Estimated by a model fitted to DFT

CsCl-type TiRe(111)/orthorhombic LaOS(110) by ML-estimated r2SCAN+rVV10 (remark: this method failed a lab check: work of separation) -> ideal work of separation (W$_{sep}$) 2.8 J/m²